Rough figures, taken from calculations and perturbed at random

{"compound": "zinc-blende ZnS", "system": "hydrogen atom at an interstitial site beside a chlorine atom occupying a sulfur site", "method": "approximate HSE06", "remark": "Cl_S–H_i(+2) is lower with its parts further apart", "binding energy (attraction positive) for Cl_S(+1) + H_i(+1) → Cl_S–H_i(+2) [eV]": -0.22}
{"compound": "wurtzite GaN", "system": "Be replacing a Ga atom paired with Zn on the Ga site", "method": "approximate HSE06", "binding energy (positive if they attract) (Fermi level at mid-gap) [eV]": -0.38}